# Output of a DFT surrogate for possibly hypothetical materials (not simulated directly)

Q: What does ML-r²SCAN give for intermetallic Sc₃Pd₂Sn (space group P4/mmm)?
A: The hyperbolic window width is 0.000 eV.